compound; symmetry; system; method; remark; result
BaZnSnRh2; P4/nmm; (100) surface; ML-r2SCAN; -; WF 3.44 eV
MoGeF6; P2/c; -; ML-r2SCAN+rVV10; without LO-TO splitting; maximum zone-center phonon frequency (no LO-TO splitting) 640 cm⁻¹
orthorhombic InSbS3(001) on a hexagonal MgTe(10-10) substrate; -; -; ML-r2SCAN+rVV10 with HSE06 band edges; -; E_v(InSbS3) - E_v(MgTe) -0.78 eV
ordered MgZn0.5Hg0.5TeSe2; #36; -; ML-B3LYP; -; total (electronic + ionic) dielectric constant 12.3
Sr3SnO4; Pbcm; -; ML-r2SCAN; -; estimated band gap 2.37 eV
C17H11AuSb6; Cc; -; ML-r2SCAN+rVV10; -; conduction-band effective mass 1.36 m_e
Mg2Cu on diamond(001); -; -; ML-r2SCAN; -; specific interface energy γ_i 3.83 J/m2
Tb5SbS5; #12; -; ML-r2SCAN+rVV10; 4f levels left out; estimated band gap 0.00 eV
Co2V2O7 (cobalt(II) pyrovanadate); #14; -; ML-r2SCAN+U and HSE06; -; total (electronic + ionic) dielectric constant 9.4
amorphous Si0.54Ca0.32P0.1B0.04O1.71; -; -; ML-r2SCAN; a learned potential made the glass; DC dielectric constant 6.68
LaOCl(001) with a CuPd(110) overlayer; -; -; ML-r2SCAN+rVV10 with HSE06 band edges; -; n-type Schottky barrier 1.97 eV
In2Ba8Ge(20-1) surface; #12; -; ML-r2SCAN; -; WF 2.27 eV
TaFeCa3O7; #107; -; ML-r2SCAN+U and HSE06; -; total (electronic + ionic) dielectric constant 42.7
MoIr3 on In2AsP(110); -; -; ML-r2SCAN; -; specific interface energy γ_i 1.16 J/m2
ordered CsSb0.25As0.75; #215; Cs hopping between interstitial positions, path: the easiest; ML-r2SCAN+rVV10 on a learned potential's paths; -; diffusion energy barrier 0.18 eV
PtSrS2; #63; Pt–Sr exchange defect, charge: 0; ML-r2SCAN; -; site-exchange energy for two neighboring atoms 3.22 eV
amorphous S0.53As0.25Ga0.22; -; -; ML-r2SCAN+rVV10; a learned potential made the glass; tensile modulus 28.9 GPa
amorphous SiO2/HfO2 stack with an oxide layer whose cations are 75% yttrium and 25% carbon; -; -; ML-r2SCAN; "a learned potential made the glass; this method failed a lab check; the HfO2 is largely crystalline"; V_t shift -0.385 V
Be6CO8; #31; temperature: 300; ML-r2SCAN; -; lattice contribution to the thermal conductivity at room temperature (directional average, single isotope per element, r2SCAN + BTE) 111 W m-1 K-1
cubic MgTe2(110) grown on orthorhombic PbBr2(001); -; -; ML-r2SCAN+rVV10; this method failed a lab check; ideal work of separation 0.43 J/m2
BaGe4O9; Pca21; -; ML-evGW0; -; estimated band gap 6.44 eV
Th3As4; R-3m; -; ML-r2SCAN; -; conduction-band effective mass 0.42 m_e
Cu alloyed with As (T = 700 K); -; -; ML-r2SCAN; -; free energy of solute segregation to grain boundaries -0.59 eV
C26H22MnN4O10; #2; -; ML-r2SCAN+rVV10; -; modulus of elasticity in shear 9.1 GPa